Rough figures, taken from calculations and perturbed at random.

The Eb for neutral defects (positive = bound) for an O interstitial next to a Sn dopant on a Ga site in monoclinic IGZO (P2/m, monoclinic, modeled as an ordered alloy), according to approximate HSE06, is 0.48 eV.
Within approximate HSE06, the Eb for neutral defects (positive = bound) for Be on B's site next to Si on B's site in cubic BAs (F-43m) comes to about 2.4 eV.
Modelling a N interstitial next to a Fe dopant on a Ga site in gallium nitride with approximate HSE06, one finds that the Eb for neutral defects (positive = bound) is 1.43 eV.
The approximate HSE06 number for the Eb for neutral defects (positive = bound) of a Ge dopant on a Si site next to a F dopant on a C site in 4H-silicon carbide is -0.10 eV.
Approximate HSE06 predicts the Eb for neutral defects (positive = bound) for a Ti dopant on a Hf site next to an Al dopant on a Hf site in monoclinic ordered Hf0.5Zr0.5O2 (Pc, monoclinic, modeled as an ordered alloy) (remark: Al_Hf–Ti_Hf can rearrange into a lower defect) to be about -0.01 eV.
Method: approximate HSE06; property: Eb for neutral defects (positive = bound); structure: substitutional Sb next to substitutional Ga in silicon; value: about 1.81 eV.
The Eb for neutral defects (positive = bound) for Mg on In's site next to W on In's site in bixbyite In2O3 (Ia-3), according to approximate HSE06, is about 3.20 eV.
Q: What is the approximate HSE06 Eb for neutral defects (positive = bound) for a Li dopant on a Zn site next to a Ga dopant on a Zn site in zinc oxide (remark: a level of Li_Zn(0) may be missing; Li_Zn probably holds its hole too weakly here)? A: 3.3 eV.
The approximate HSE06 value of the Eb for neutral defects (positive = bound) for N on C's site next to interstitial C in C (Fd-3m) is about 5.46 eV.
With the approximate HSE06 functional, the Eb for neutral defects (positive = bound) for C on O's site next to Ga on Hf's site in HfZrO4 (Pc, an ordered alloy) works out to 4.0 eV.
Entry for a vacant O site next to a Ge dopant on a Zr site in monoclinic zirconium dioxide: approximate HSE06 Eb for neutral defects (positive = bound) = about 2.59 eV.
For the Eb for neutral defects (positive = bound) for a Mg dopant on a Hf site next to an In dopant on a Hf site in m-hafnia (remark: the host may rearrange around In_Hf–Mg_Hf(0)), the approximate HSE06 value is 0.96 eV.
The value we adopt for the approximate HSE06 Eb for neutral defects (positive = bound) of a S dopant on a N site next to a Be dopant on a B site in cubic boron nitride (F-43m, cubic) is about 6.8 eV.
